Predictions of a model fitted to DFT.

With ML-r²SCAN+rVV10 with HSE06 band edges, we obtain for the rubidium fluoride (100) (Fm-3m)/Ga2AsP(112) (P-4m2) [zincblende (110)] heterointerface a hole barrier from RbF into Ga2AsP of -2.86 eV.

With ML-r²SCAN+rVV10 with HSE06 band edges, we obtain for the argon(111) (Fm-3m)/magnesium sulfide (100) (Fm-3m) heterointerface a hole barrier from Ar into MgS of -5.40 eV.